Neural-network predictions for possibly hypothetical materials:

ZrRu2Fe [#123] was studied in ML-r²SCAN, where its unscreened plasma frequency equals 4.6 eV. ZrNi4Al3 [R-3m] was studied in ML-r²SCAN, where its unscreened plasma frequency equals 4.5 eV. Hf2Zr5Ti2Sb2Te3C3 [#31] was studied in ML-r²SCAN, where its unscreened plasma frequency equals 2.3 eV. VFePt2 [#139] was studied in ML-r²SCAN, where its unscreened plasma frequency equals 4.7 eV. La2YIn6Au3 [#194] was studied in ML-r²SCAN, where its unscreened plasma frequency equals 3.1 eV. Within ML-r²SCAN, ZrMnGa2 [P4/mmm] is found to have an unscreened plasma frequency of 4.2 eV. Within ML-r²SCAN, SrCaBiF2 [I4mm] is found to have an unscreened plasma frequency of 4.9 eV. Within ML-r²SCAN, Ca2Mg4SiSnSb2 [#191] is found to have an unscreened plasma frequency of 1.9 eV.